Neural-network predictions:

P8 Sn9 Ti15 Yb1 [C2/m, no. 12] | ML-r2SCAN meta-GGA | ε″ (interband, 5 eV): 11
Be2 Mn8 Sc1 [Immm, no. 71] | ML-r2SCAN meta-GGA | ε″ (interband, 5 eV): 7.9
Ag1 Cr3 Cs1 La12 Pd36 [P-42m, no. 111] | ML-r2SCAN meta-GGA | ε″ (interband, 5 eV): 8.0
Mo1 Rh3 S2 Sn1 [C2/m, no. 12] | ML-r2SCAN meta-GGA | ε″ (interband, 5 eV): 8.5
Ca3 Cu4 Ge4 [Immm, no. 71] | ML-r2SCAN meta-GGA | ε″ (interband, 5 eV): 7.1
Cu1 In6 Pd2 [C2/m, no. 12] | ML-r2SCAN meta-GGA | ε″ (interband, 5 eV): 4.5
Rh1 Ti2 W1 [P4/mmm, no. 123] | ML-r2SCAN meta-GGA | ε″ (interband, 5 eV): 14
YNi4Rh2 [I4/mmm] | ML-r2SCAN meta-GGA | ε″ (interband, 5 eV): 6.9